The room-temperature ML-estimated elastic modulus for Al5FeB4Mo is approximately 308 GPa.

The room-temperature ML-estimated elastic modulus for TeLu5 is approximately 58 GPa.

The room-temperature ML-estimated elastic modulus for AlFe3Br is approximately 100 GPa.